| compound | space group | functional | bulk resistivity at room temperature [μΩ cm] |
|---|---|---|---|
| YMgGa$_3$ | I$\bar{4}$m2, tetragonal | ML-r2SCAN | 26.2 |
| ErB2C2 | P4/mbm | ML-r2SCAN | 17.0 |
| DyPtSi | Pnma | ML-r2SCAN | 35.2 |
| Ba$_3$Sr$_3$ZnAg | Pm, monoclinic | ML-PBEsol | 93 |
| RbTa6S8 | P-6 | ML-r2SCAN | 170 |
| Re3N | P-6m2 | ML-r2SCAN | 13.9 |
| La$_9$YMg$_2$ | Pmmn, orthorhombic | ML-r2SCAN | 173 |
| Ru3Ni4HoLa2 | Immm | ML-PBEsol+SOC | 66 |
| Y6SiSe2S3 | P2/m | ML-r2SCAN | 29.0 |
| Y$_2$Be$_2$C | R$\bar{3}$m, rhombohedral | ML-PBEsol | 30.5 |
| TaVCS$_2$ | Pnma, orthorhombic | ML-PBEsol+SOC | 81 |
| Ni$_5$B$_2$ | C2/c, monoclinic | ML-PBEsol | 20.2 |
| ordered Hf$_{2.5}$Ti$_{2.5}$ScN$_5$ | C2/m, monoclinic | ML-r2SCAN | 40.1 |
| Ca$_3$La$_2$ | R$\bar{3}$m, rhombohedral | ML-r2SCAN | 92 |
| UHgLi | P6$_3$mc, hexagonal | ML-PBEsol | 102 |
| Sr$_3$Al$_2$Si$_2$ | Immm, orthorhombic | ML-r2SCAN | 57 |
| Zr$_2$Pd$_3$Au$_2$ | C2/m, monoclinic | ML-PBEsol+SOC | 24.8 |
| TaBr | Pbam, orthorhombic | ML-PBEsol+SOC | 128 |
| Co$_7$Pt$_3$ | C2/m, monoclinic | ML-r2SCAN | 6.0 |
| Pd6PbSO7 | Pm-3 | ML-r2SCAN | 34.5 |
| GaFe3Ru12 | P-6m2 | ML-r2SCAN | 55 |
| Sc$_2$TaC$_2$Br | P$\bar{6}$m2, hexagonal | ML-r2SCAN | 40.9 |
| HfSb$_2$ | Cmcm, orthorhombic | ML-r2SCAN | 39.8 |
| CuTi5S10 | P-1 | ML-r2SCAN | 118 |
| Ti5Si3 | P63/mcm | ML-r2SCAN | 46.0 |
| Ba$_4$InSe$_3$ | Pm$\bar{3}$m, cubic | ML-r2SCAN | 67 |
| CaPtSi | P2$_1$3, cubic | ML-PBEsol+SOC | 31.2 |
| Li$_8$Cd$_3$ | R$\bar{3}$m, rhombohedral | ML-PBEsol+SOC | 14.3 |
| Ga$_2$Cu$_4$BiTe$_3$Se$_2$ | P$\bar{3}$m1, trigonal | ML-PBEsol | 44.8 |
| Zr$_2$CoNi$_8$ | P4/mmm, tetragonal | ML-r2SCAN | 23.4 |
| Li$_2$TiIn | Fm$\bar{3}$m, cubic | ML-r2SCAN | 47 |
| Sb2Ga5 | P2/c | ML-PBEsol | 36.0 |